Machine-learning estimates for known or invented materials (not simulated directly)

With ML-r2SCAN, we obtain for monoclinic SnSc5Se5 in C2/m an unscreened Drude plasma frequency ħω_p of 2.75 eV.